Estimates, from a fitted model

For each compound: ML-estimated phonon thermal conductivity [W m⁻¹ K⁻¹]; ML-estimated coefficient of thermal expansion [10⁻⁶/K]
CaSnP<sub>14</sub> (calcium tin phosphide) 3.20 10.5
Ba<sub>4</sub>MgAu intermetallic 0.72 21.4
SrTe13 0.60 21.1
MgAgP (magnesium silver phosphide) 1.78 17.2
GaSnBi<sub>3</sub>Te<sub>7</sub> (gallium tin bismuth telluride) 0.481 17.0
SrBe<sub>2</sub>Sb<sub>2</sub> (strontium beryllium antimonide) 7.3 12.2
TaGePd 3.58 10.9
YbMg<sub>2</sub>S<sub>2</sub> (ytterbium magnesium sulfide) 5.2 16.1
KSi<sub>3</sub>As<sub>3</sub> 4.06 17.7
Sc<sub>0.48</sub>Lu<sub>0.52</sub>AuSn intermetallic 6.2 11.5
Ba<sub>0.9016</sub>Sr<sub>0.0184</sub>Fe<sub>4</sub>Sb<sub>12.04</sub> (barium strontium iron antimonide) 1.95 13.4
DyGaSnS<sub>3</sub> (dysprosium gallium tin sulfide) 1.78 12.3
TiTeS 3.72 16.0
AgPrSe<sub>2</sub> (silver praseodymium selenide) 0.89 14.3
RbTbSnS<sub>4</sub> (rubidium terbium tin sulfide) 1.40 16.2
Ge0.12Sb2Te0.88Ru 1.29 11.3